Estimates, from a fitted model

Each compound, then its ML-estimated Debye temperature [kelvin]
Cd2GeSnP4 | 312
Sc0.95V0.05AlCO | 743
Rh₃.₅Ni₁.₅Si₃ | 389
Rb3Hf2P5S18 (Cc) | 201
SnTa₂O | 237
Ru₂NaAs₂ | 265
Cu2.59Fe0.41O4 | 405
Sn₂Nb₅Se | 293
NiZrSi | 512
Ga17Se15 | 212
Bi₁₄W₃ | 120
Fe₁.₆Rh₀.₄ | 383
Ba9La3Al3Ru2O22 | 356
europium digermanide (EuGe₂) | 237
Eu₃KSiCl₃O₄ | 266
TaTiMn0.02Nb0.98N3 | 660
Cd₂NaTe₂ | 155
EuGeNi₃ | 240
FeBa₂SeO₆ (Fm3̄m) | 415
ErSi₂Ag₂ | 322
Pd₄As₈.₆₂Sn₃.₃₈ | 240
AlTa₃C | 328
PbBa₄C₂Br₄ | 144
Al0.0174Cr0.36In0.5626O2 (Pa-3) | 330
LuPdSn | 249
Ba₂Cu₂FeSi₂O₂ | 304
Mn2Sb0.91Ge0.09 | 250
Pt₃LaSb | 202
PdHgHf | 210
AlCl₂.₈₂Br₀.₁₈ | 203
PdNd₂Zr₁₂ | 224
CoTaFe | 363